According to ML-HSE06, Pm4C2O [#166] (remark: 4f levels left out) has an estimated electronic band gap of 0.00 eV.